Machine-learning estimates, not calculations

When a film of Ge(100) [Fd-3m] on CdCl<sub>2</sub>(0001) [R-3m] is calculated with ML-r2SCAN+rVV10, the work of separation W<sub>sep</sub> is 0.19 J/m^2. We ran ML-r2SCAN+rVV10 on a film of SrMg<sub>2</sub>Bi<sub>2</sub>(0001) [P-3m1] on PbClF(001) [P4/nmm] and found that its work of separation W<sub>sep</sub> is 0.46 J/m^2. When a film of PdAs<sub>2</sub>(100) [Pa-3] on Sc<sub>4</sub>C<sub>3</sub>(110) [I-43d] is calculated with ML-r2SCAN+rVV10 (remark: this method failed a lab check: work of separation), the work of separation W<sub>sep</sub> is 2.78 J/m^2. We ran ML-r2SCAN+rVV10 on a film of Au(100) [Fm-3m] on Sr<sub>3</sub>As<sub>4</sub>(010) [Fdd2] (remark: this method failed a lab check: work of separation) and found that its work of separation W<sub>sep</sub> is 1.38 J/m^2. When a film of NbB<sub>2</sub>(0001) [P6/mmm] on ZrNi<sub>3</sub>(10-11) [P6<sub>3</sub>/mmc] is calculated with ML-r2SCAN+rVV10, the work of separation W<sub>sep</sub> is 5.41 J/m^2. We ran ML-r2SCAN+rVV10 on a film of Nb<sub>5</sub>Te<sub>4</sub>(110) [I4/m] on LaCuOSe(100) [P4/nmm] (remark: this method failed a lab check: work of separation) and found that its work of separation W<sub>sep</sub> is 0.67 J/m^2. When Pm-3m LaZn(100) on C2221 Y3TaO7(010) is calculated with ML-r2SCAN+rVV10 (remark: this method failed a lab check: work of separation), the work of separation W<sub>sep</sub> is 1.42 J/m^2. We ran ML-r2SCAN+rVV10 on a film of ZrIr<sub>3</sub>(111) [Pm-3m] on PbF<sub>2</sub>(111) [Fm-3m] (remark: this method failed a lab check: work of separation) and found that its work of separation W<sub>sep</sub> is 1.31 J/m^2. When Im-3m Mo(110) on P6/mmm NbAu2(11-20) is calculated with ML-r2SCAN+rVV10, the work of separation W<sub>sep</sub> is 4.98 J/m^2. When a film of MoTe<sub>2</sub>(0001) [P6<sub>3</sub>/mmc] on BaAgSb(10-10) [P6<sub>3</sub>/mmc] is calculated with ML-r2SCAN+rVV10, the work of separation W<sub>sep</sub> is 0.51 J/m^2. When a film of SrH<sub>2</sub>(100) [Pnma] on CaMoO<sub>4</sub>(001) [I4<sub>1</sub>/a] is calculated with ML-r2SCAN+rVV10, the work of separation W<sub>sep</sub> is 0.93 J/m^2. We ran ML-r2SCAN+rVV10 on a film of As<sub>2</sub>Se<sub>3</sub>(010) [P2<sub>1</sub>/c] on ScPtSb(110) [F-43m] and found that its work of separation W<sub>sep</sub> is 0.94 J/m^2. When a film of Ru<sub>5</sub>Si<sub>3</sub>(010) [Pbam] on Hf<sub>5</sub>Si<sub>3</sub>(10-10) [P6<sub>3</sub>/mcm] is calculated with ML-r2SCAN+rVV10, the work of separation W<sub>sep</sub> is 4.95 J/m^2. We ran ML-r2SCAN+rVV10 on a film of In(110) [I4/mmm] on LaCd(110) [Pm-3m] and found that its work of separation W<sub>sep</sub> is 1.73 J/m^2. We ran ML-r2SCAN+rVV10 on a film of PtSi(101) [Pnma] on CaZn<sub>2</sub>As<sub>2</sub>(0001) [P-3m1] (remark: this method failed a lab check: work of separation) and found that its work of separation W<sub>sep</sub> is 1.43 J/m^2. We ran ML-r2SCAN+rVV10 on Fm-3m DyH2(110) on Ama2 Sr2GeSe4(010) (remark: this method failed a lab check: work of separation) and found that its work of separation W<sub>sep</sub> is 1.15 J/m^2.